# Predictions of a model fitted to DFT for known or invented materials (not calculations)

We ran ML-r2SCAN+rVV10 on tetragonal BaCo2Bi2 in I4/mmm and found that its ε_2^inter(0.75 eV) is 21. When tetragonal Ba2PdMg3Ge4 in P-4m2 is calculated with ML-DFT-r2SCAN, the ε_2^inter(0.75 eV) is 35.